compound; theory; conduction-band offset (Ga4GeO8 minus SiB3) [eV]
monoclinic Ga4GeO8 (001)/β-SiB3 (100) heterostructure, fit 2; ML-r2SCAN+rVV10 with HSE06 band edges; -0.5